Throughout this document, values are a machine-learned model's estimates of what the named functional would produce, not calculations or measurements. Some random noise has been added.

The film-substrate work of separation (including relaxation, with the impurity remaining on the surface where it is more stable) obtained with ML-r2SCAN for the In(101)/HfO2(101) (tetragonal zirconia structure) boundary decorated with Ti impurities at 5.4e14 cm⁻² (remark: not checked against measurements) is 0.6 J/m2.
Here the work of adhesion (energy per area to part the interface into relaxed surfaces, leaving the impurity where the energy is lower) for the TiN(001)/α-MoB-type MoB(112) boundary decorated with 5.2 S atoms per square nanometre (remark: this method has passed no lab check, and failed one on pairs that react) is given by ML-r2SCAN+rVV10 as 0.8 J/m².
Next is Co(0001) deposited over N at 13.6 atoms per nm² on TiO2(100) (rutile structure) (remark: not checked against measurements), where ML-r2SCAN puts the relaxed separation energy per unit area at about 0.1 J/m2.
At the ML-r2SCAN+rVV10 level, the work of adhesion (energy per area to part the interface into relaxed surfaces, leaving the impurity where the energy is lower) for the Ba(110)/rock salt-type MgO(001) interface after the addition of N at 10.4 atoms per nm² (remark: this method failed a lab check: a work of adhesion's change between two substrates) is 0.29 J/m².
Density functional theory with ML-r2SCAN puts the work of adhesion (energy per area to part the interface into relaxed surfaces, leaving the impurity where the energy is lower) for NiAl(110) bonded to FeB-type ZrSi(111) with Cl at 0.72 monolayer coverage in between (remark: not checked against measurements) at about 0.9 J/m2.
The ML-r2SCAN+rVV10 result for the relaxed work of adhesion of the Co(0001)/CaF2(111) (fluorite structure) junction incorporating 1/2 ML of O (remark: this method failed a lab check: a work of adhesion's change between two substrates) is 0.36 J/m2.
Method: ML-r2SCAN; property: film-substrate work of separation (including relaxation, with the impurity remaining on the surface where it is more stable); structure: In(101) in contact with Al-ended Ti2AlN(0001) (211 MAX structure) across an interface containing Mg at 10.2 atoms per nm² (remark: not checked against measurements); value: 1.2 J/m2.
The work of adhesion (energy per area to part the interface into relaxed surfaces, leaving the impurity where the energy is lower) obtained with ML-r2SCAN+rVV10 for the Ir(111)-on-YF3(111) (β-YF3 structure) interface carrying 6.7 atoms of O per square nanometre (remark: this method failed a lab check: a work of adhesion's change between two substrates) is 0.62 J/m2.
If you need the relaxed interfacial work of separation for the interface between In(101) and Ta-ended TaN(0001) (tungsten carbide structure) containing 1.29 ML of F (remark: this method has passed no lab check, and failed one on pairs that react), ML-r2SCAN+rVV10 gives about 0.4 J/m2.
Within the ML-r2SCAN+rVV10 approximation, the relaxed adhesion energy (work per area to split the interface, minimized over which surface keeps the impurity) for an overlayer of Sn(100) on Al2O3(0001) (corundum structure) with 6.0 atoms/nm² of C at the buried interface (remark: this method failed a lab check: a work of adhesion's change between two substrates) takes the value about 0.49 J/m².
